Formula & Symmetry & Method & F_vib including zero-point energy at 298 K [meV/atom] \\
\hline
SrCa₂SiAg₂Te₄O₄ & I222 & ML-r2SCAN & -17 \\
BaPd(CO₃)F₂ & Pbcm & ML-r2SCAN & 41 \\